Surrogate-model predictions

We ran ML-predicted HSE06 on an extra Na atom between lattice sites with one Ta atom in place of a host Hf atom as its nearest neighbour in HfZrO4 in Pc (an ordered alloy) and found that its association energy for Ta_Hf(-3) + Na_i(0) → Ta_Hf–Na_i(-3) is 1 eV.